Machine-learning estimates, not calculations

YB2(10-10)/MgF2(110) by ML-estimated r²SCAN+rVV10 (remark: this method failed a lab check: work of separation) => work of separation (WoS) 1.52 J m-2
tetragonal YSi2(001)/SrN2O6(100) by ML-estimated r²SCAN+rVV10 (remark: this method failed a lab check: work of separation) => work of separation (WoS) 2.04 J m-2